RhPd3 (P63/mmc), (0001) slab / ML-RPBE / DFT-RPBE adsorption energy E_ads of Cl -0.61 eV
a-Si0.19As0.06S0.75 / an ML model of a learned potential / density 1.88 g/cm^3